| formula | space group | theory | remark | highest Γ-point phonon frequency [1/cm] |
|---|---|---|---|---|
| monoclinic Al3In8Si2BiTe11 | Cc | ML-r²SCAN+rVV10 | without LO-TO splitting | 457 |
| rhombohedral ordered SrTe0.5S0.5 | R-3m | ML-r²SCAN+rVV10 | without LO-TO splitting | 212 |
| triclinic CdLaFeWO6 | P1 | ML-r²SCAN+U | without LO-TO splitting | 776 |
| triclinic Zn5In9Ga6Te20As2P3 | P1 | ML-r²SCAN+rVV10 | without LO-TO splitting | 320 |
| rhombohedral Ca4PtO6 | R-3c | ML-r²SCAN | without LO-TO splitting | 616 |
| rhombohedral Sr9Ca17ZnO27 | R3m | ML-r²SCAN | without LO-TO splitting | 532 |
| orthorhombic LaTiF7 | Pmmn | ML-r²SCAN | without LO-TO splitting | 684 |
| EuAl4Ga3O12 | P-1 | ML-PBE0 | without LO-TO splitting | 798 |
| B2Ti3Si2O13 | P312 | ML-r²SCAN | without LO-TO splitting | 1237 |
| orthorhombic Sc2O3F | Cmcm | ML-r²SCAN+U | without LO-TO splitting | 842 |
| triclinic Na2V(SeO4)2·2H2O | P-1 | ML-r²SCAN+U | without LO-TO splitting | 3583 |
| CdMn7In16O32 | P-43m | ML-r²SCAN | without LO-TO splitting | 616 |